Approximate values: calculated results with some random noise added.

Approximate r2SCAN+rVV10 with HSE06 band edges | P42/mnm IrO2(110) on R-3 In6WO12(12-3-1) (remark: this method failed a lab check: a barrier's change between two metals on one substrate) | hole barrier | 2.87 eV
Approximate HSE06 energy relative to the main interface site (in place of P, in the second atomic layer of InP) for Bi in place of As or P at the interface of In0.5Ga0.5As on InP(001) (1.43×10¹⁴ per cm²): -0.02 eV.
Evaluating the binding energy (positive if they attract) (between neutral defects) for a complex of a Ga substitutional on Si and a S substitutional on C in 4H-SiC with approximate HSE06 gives about 3.3 eV.
In the case of C on Ga's site next to C on Ga's site in wurtzite GaN (P63mc), the lowest energy found relative to the nearest pair (charge +2, 4.5 Å apart) from approximate r2SCAN is 1.04 eV.
For substitutional Se on the As or P site at the In₀.₅Al₀.₅As/InP(001) heterointerface (sheet concentration of 1.43×10¹⁴ atoms/cm²), the segregation energy (from the interior of In0.5Al0.5As) at the approximate r2SCAN level of theory is about -0.10 eV.
The entry for Al on Zn's site next to a vacancy of S in zinc-blende ZnS (F-43m) records the approximate HSE06 metastable transition level above valence band (0/-1) as about 2.66 eV.
The table lists the approximate HSE06 metastable transition level below conduction band (+5/+4) for a complex of a C substitutional on O and interstitial Li in monoclinic HfO₂ (remark: C_O–Li_i(+5) may not be converged) as 2.5 eV.
Applied to a Σ11(113) cobalt boundary with its compressed lattice site occupied by Si solute, approximate r2SCAN (Ansatz, mesh ang: 32) gives the segregation energy per defect as about 0.5 eV.
Question: For Cmce BaB2Se6(001) on F-43m InSb(110), what is the conduction offset (film less substrate) in approximate r2SCAN+rVV10 with HSE06 band edges? Answer: 1.28 eV.
The segregation energy from the bulk that approximate r2SCAN (VASP, relaxed) assigns to the sulfur dopant replacing germanium at site 5 of atomic plane 3 (coordinated by 2 Ge and 2 Si) at the interface between Si₀.₅Ge₀.₅ and amorphous Ti₀.₅₀(Si,Ge)0.50, wide sample 7 is -1.80 eV.
The approximate r2SCAN functional places the lowest energy found relative to the nearest pair (charge +1, 4.91 Å apart) for Al on Zr's site next to a vacancy of O in monoclinic ZrO2 (P21/c) at about 0.7 eV.
Note that the approximate r2SCAN+rVV10 with HSE06 band edges conduction offset (film less substrate) for hexagonal ScAl₃C₃(0001)/hexagonal zinc oxide (0001)A is 1.23 eV.
Approximate r2SCAN | diffusion of interstitial Ge in ZnSe (F4̄3m, zinc-blende, neutral) | migration barrier (in all three dimensions) | about 0.29 eV
At the approximate r2SCAN level, the segregation energy at the deepest site for Se in hcp Co at 600 K is about -0.33 eV.
Method: approximate r2SCAN+rVV10 with HSE06 band edges; property: electron barrier from the lower sheet into the upper; structure: BiTeCl on WTe2 (remark: unreliable, as it has next to no gap); value: about -2.3 eV.
Approximate HSE06 predicts the binding energy (positive if they attract) (Y_Zr(-1) + H_i(+1) → Y_Zr–H_i(0)) for a complex of an Y substitutional on Zr and interstitial H in HfZrO₄ (Pc, long-range-ordered alloy) to be about 0.15 eV.
Note that the approximate r2SCAN (VASP, relaxed) shift of the electron barrier for Si-site C at the junction of amorphous Ti₀.₃₃Si₀.₆₇ with Si (sample no. 3, layer 1, site no. 2, local environment: 1 Ti, 4 Si) is 0.05 eV.
